Crystal	Theory	Unrelaxed work of adhesion [J m-2]
monolayer MoSe2 on Ti3C2Cl2	ML-r²SCAN+rVV10	0.28
NiSi2(110)/1L-GaTe contact	ML-r²SCAN+rVV10	0.34
monolayer ZrS3 on Fe(100)	ML-r²SCAN+rVV10	4.32
HfSiS/1L-ZrS2 contact	ML-r²SCAN+rVV10	0.27
Pb(100)/1L-GaTe contact	ML-r²SCAN+rVV10	0.28
monolayer SnS2 on Ga(010)	ML-r²SCAN+rVV10	5.67
Td-MoTe2/1L-Sb2Te3 contact	ML-r²SCAN+rVV10	0.27
Ti3C2Cl2/1L-SnO contact	ML-r²SCAN+rVV10	0.19